Approximate values: calculated results with some random noise added.

The approximate r2SCAN meta-GGA prediction for the migration barrier (within the (0 0 1) plane) of silver diffusing interstitially in silicon carbide (P63mc, 4H, +1 charge state) is about 0.40 eV.
For the As impurity occupying Si site 1 in the amorphous Ti0.50Si0.50 contact film on Si (sample 1, neighbouring atoms: 4 Ti and 1 Si), approximate r2SCAN (Ansatz, on VASP's structure, k points: 4) gives the shift of the electron barrier as about 0.08 eV.
In the approximate r2SCAN meta-GGA description of a complex of an interstitial hydrogen atom and carbon replacing nitrogen in zinc-blende boron nitride, the binding energy (positive if they attract) (C_N(-1) + H_i(+1) → C_N–H_i(0)) is 2.05 eV.
Property: binding energy (positive if they attract) (N_O(-1) + Ta_Hf(-3) → N_O–Ta_Hf(-4)); system: a complex of tantalum replacing hafnium and nitrogen replacing oxygen in HZO (Pc, long-range-ordered alloy) (remark: some electrons of N_O–Ta_Hf(-4) may be the host's own; some electrons of Ta_Hf(-3) may be the host's own); approximate r2SCAN meta-GGA value: about -0.02 eV.
The transition level above valence band (+1/0) that approximate HSE06 hybrid DFT assigns to a complex of scandium replacing aluminum and calcium replacing aluminum in wurtzite aluminum nitride (P63mc) is 1.02 eV.
At the approximate r2SCAN (Ansatz, on VASP's structure) level, the shift of the electron barrier for B-doped a-Ti0.33(Si,Ge)0.67/Si0.5Ge0.5 contact sample 2 (dopant on Si site 1, plane 2, coordination: 2 Ge + 2 Si) is about 0.23 eV.
Note that the approximate r2SCAN meta-GGA shift of the band offsets (Si0.75Ge0.25 less Si) for nitrogen substituted for germanium or silicon at the interface of Si0.75Ge0.25 grown on Si(001) (1.69×10¹⁴ atoms/cm²) (remark: another sort of site lies lower; the alloy is an ordered stand-in; a nearly equal site gives another shift) is 0.0 eV.
Turning to a complex of an interstitial hydrogen atom and hafnium replacing indium in c-indium oxide, the approximate HSE06 hybrid DFT binding energy (positive if they attract) (between neutral defects) amounts to -0.23 eV.
For the valence band offset (GaAs less Ge) of the heterojunction formed by GaAs on (001)-oriented Ge, approximate HSE06 hybrid DFT yields about -0.9 eV.
What does approximate r2SCAN+rVV10 with HSE06 band edges give for the hole barrier from the lower sheet into the upper of a bilayer with phosphorene on top of hafnium trisulfide (remark: this method failed a lab check: barrier for holes)? about -1.18 eV.
The approximate dielectric-dependent hybrid + SOC value of the hole barrier from the first layer into the second for the β-Al0.75Ga1.25O3/β-Ga2O3 heterojunction grown on β-Al0.75In0.25GaO3(010) (remark: this method failed a lab check: barrier for holes) is about 0.1 eV.
System: a complex of lanthanum replacing zirconium and carbon replacing oxygen in HZO (Pc, long-range-ordered alloy); functional: approximate r2SCAN meta-GGA; lowest energy found relative to the nearest pair (charge -3, 4.43 Å apart): about -0.6 eV.
System: vacancy-mediated niobium diffusion on the germanium sublattice in germanium dioxide (P42/mnm, rutile, -3 charge state); functional: approximate HSE06 hybrid DFT; migration barrier (along [0 0 1]): about 4.25 eV.
The approximate r2SCAN (VASP, relaxed, force limit: 0.01, spin orbit: False) shift of the electron barrier for Sb for Si in plane 1 (site 3, with 4 Ti and 3 Si as neighbours) at a contact of amorphous Ti0.62Si0.38 on Si, sample 2 is about -0.06 eV.
Property: energy relative to the main interface site (in place of Ga, in the second atomic layer of GaAs); system: substitutional In on the Al or Ga site at the AlAs/GaAs(001) heterointerface (1.56×10¹⁴ atoms/cm²); approximate HSE06 hybrid DFT value: 0.04 eV.
As for C in place of Ge or Si at the interface of Si0.5Ge0.5 on Si(001) (1.69×10¹⁴ per cm²) (remark: the alloy is an ordered stand-in), the energy relative to the main interface site (in place of Si, in the sixth atomic layer of Si) with approximate r2SCAN meta-GGA comes out at about 0.07 eV.
Result for a praseodymium dihydride (111)/zirconium silicate (100) Schottky contact (remark: this method failed a lab check: a barrier's change between two metals on one substrate; 4f levels left out), approximate r2SCAN+rVV10 with HSE06 band edges level, hole barrier: 5.81 eV.
